Approximate values from a learned model for real and hypothetical materials (not simulated directly)

ML-r2SCAN+rVV10 predicts that β-W(100) covered by LaSe(100) (remark: this method failed a lab check) has an ideal work of separation (W_sep) of 2.42 J/m^2.